AlMoNb (P4/nmm) / ML-r²SCAN / plasma frequency ωp: 3.65 eV
rhombohedral CaLa3Rh8 (R3m) / ML-r²SCAN / plasma frequency ωp: 3.69 eV
tetragonal Sc5S3C (P-4m2) / ML-r²SCAN / plasma frequency ωp: 2.82 eV
orthorhombic RhCuSi (Pnma) / ML-r²SCAN / plasma frequency ωp: 4.29 eV
tetragonal La2Co4PdP3 (P-4m2) / ML-r²SCAN / plasma frequency ωp: 2.23 eV
monoclinic La8Zn2Tl (C2/m) / ML-r²SCAN / plasma frequency ωp: 2.24 eV
orthorhombic Pd2Se (Pnma) / ML-r²SCAN / Drude plasma frequency calculated with r2SCAN: 3.14 eV
hexagonal HfFePd6 (P6_3/mmc) / ML-r²SCAN / plasma frequency ωp: 3.22 eV
La2Ir4Sn3Ni (Cmc21) / ML-r²SCAN / plasma frequency ωp: 2.55 eV
trigonal Ba9La3Cu3IrRh4 (P312) / ML-r2SCAN+rVV10 / plasma frequency ωp: 1.92 eV
Zr2BTe (P63/mmc) / ML-r²SCAN / Drude plasma frequency calculated with r2SCAN: 3.75 eV
tetragonal LaPd2SbPt (P4/nmm) / ML-r²SCAN / plasma frequency ωp: 3.74 eV
hexagonal CdFe4Pd6 (P-6m2) / ML-r²SCAN / plasma frequency ωp: 4.73 eV
orthorhombic Li3Sc2Cr (Cmmm) / ML-r²SCAN / plasma frequency ωp: 2.69 eV
orthorhombic La2Hf (Pnma) / ML-r²SCAN / plasma frequency ωp: 2.73 eV
orthorhombic Mg6PdAu5 (Immm) / ML-r²SCAN / plasma frequency ωp: 7.92 eV